Estimates for ideal, clean interfaces

Pm-3m HoHg(110)/Ia-3 Dy2O3(110) by ML-r2SCAN+rVV10 (remark: this method failed a lab check: work of separation) → work of separation 2.05 J/m²
R-3m PtCoO2(01-12)/Fm-3m PbS(110) by ML-r2SCAN+rVV10 (remark: this method failed a lab check: work of separation) → work of separation 1.15 J/m²
C2/m ZnV2O6(10-1)/I-42d SiO2(101) by ML-r2SCAN+rVV10 → work of separation 2.06 J/m²
Pm-3m VTc(111)/F-43m InP(111)A by ML-r2SCAN+rVV10 (remark: this method failed a lab check: work of separation) → work of separation 3.38 J/m²
P4/mmm FePt(101)/Fm-3m LaMg3(100) by ML-r2SCAN+rVV10 → work of separation 3.03 J/m²
P63/mmc Ti3SiC2(0001)/Pnma Nb2C(011) by ML-r2SCAN+rVV10 → work of separation 3.47 J/m²
Pnma LaLuO3(100)/F-43m LiAlSi(110) by ML-r2SCAN+rVV10 → work of separation 1.81 J/m²
P-62m TaN(10-10)/Pm-3m YPd3(111) by ML-r2SCAN+rVV10 → work of separation 4.11 J/m²
Fm-3m Pt(110) on Pa-3 PtP2(110) by ML-r2SCAN+rVV10 (remark: this method failed a lab check: work of separation) → work of separation 4.32 J/m²
R-3m Bi(0001)/P-3m1 Sm2O2Se(01-11) by ML-r2SCAN+rVV10 (remark: this method failed a lab check: work of separation) → work of separation 0.24 J/m²
I4/mmm Sr2TiO4(001) on Fm-3m MnSe(100) by ML-r2SCAN+rVV10 → work of separation 1.25 J/m²
P63/mmc Os(0001) on P63/mmc Mg(0001) by ML-r2SCAN+rVV10 → work of separation 3.13 J/m²
Fm-3m Pt(111)/P-3m1 HfSe2(0001) by ML-r2SCAN+rVV10 (remark: this method failed a lab check: work of separation) → work of separation 1.01 J/m²
Cmc21 Si2N2O(100)/Pnna BiNbO4(010) by ML-r2SCAN+rVV10 → work of separation 1.96 J/m²
F-43m ScAuSn(110)/P-43m Cu3NbS4(110) by ML-r2SCAN+rVV10 → work of separation 1.41 J/m²
Tl(0001) on NbO(110) (niobium monoxide structure) by ML-r2SCAN+rVV10 (remark: this method has passed no lab check, and failed one on pairs that react) → work of separation 1.69 J/m²